Within ML-r²SCAN, Nd3TlIr7Ru21 in P-42m is found to have a shear modulus of 109 GPa.